Within ML-r2SCAN, Pd₃Pt₃Ga₂ (space group #47) is found to have an unscreened intraband plasma energy of 4.60 eV.
V₂RuGe₆ (space group #21) was studied in ML-r2SCAN, where its ħω_p (max) equals 1.25 eV.
the Pnna GeAsSe(001)/Pm3̄m Ca₃PN(100) interface was studied in ML-r²SCAN+rVV10, where its shortest distance across the interface equals 2.17 angstrom.
Within ML-r2SCAN, calcium pyrotantalate (Ca₂Ta₂O₇) (space group #2) is found to have a volume of 14.3 Å^3/atom.